Surrogate-model predictions

At the surrogate HSE06 level, an extra H atom between lattice sites next to Ga substituting for Be in wurtzite BeO (remark: shallow levels aren't counted) shows a position of the -2/-4 level above the VBM of 9.41 eV.
At the ML-predicted HSE06 level, a complex of a K_Ca substitution and a Si atom occupying a F site in α-CaF2 (remark: shallow levels aren't counted) shows a thermodynamic charge transition level (+4/+2) from the valence band of 4 eV.
At the ML-estimated HSE06 level, a complex of a W_Hf substitution and a V_Hf vacancy in hafnon (HfSiO4) (remark: shallow levels aren't counted) shows a transition level for -4/-5 relative to the VBM of 6.85 eV.
At the ML-estimated HSE06 level, Zn substituting for Zr with Sr on the Hf sublattice as its nearest neighbour in Hf0.5Zr0.5O2 in hafnia's polar orthorhombic form, with Hf and Zr in alternate (001) planes (remark: shallow levels aren't counted) shows a +1/0 charge-state transition energy above the VBM of 0.62 eV.